Surrogate-model predictions

Formula	Space group	System	Method	Remark	Ε(+6/+4) referenced to the valence band edge [eV]
rutile SnO2	P42/mnm	Si at a site normally held by Sn adjacent to the Te-on-O substitution	ML-predicted HSE06	shallow levels aren't counted	0.43